A fitted model's guesses for materials that may not exist

ML-r2SCAN meta-GGA gives the (100) surface of LaCu13 (Fm-3c) a directionally averaged tensile surface stress of 0.93 N/m.
ML-r2SCAN meta-GGA gives Ba<sub>3</sub>YBiO<sub>6</sub> (R-3c) a RI of 2.11.
ML-r2SCAN meta-GGA gives CaGe4(AsO4)6 (R-3) an elastic stiffness C33 of 144 GPa.
ML-r2SCAN+rVV10 gives Fr2PdI2Br4 (I4/mmm) (at 300 K) a 100 × τ<sub>4ph</sub>⁻¹/τ<sub>total</sub>⁻¹ for heat-carrying modes of 20.1.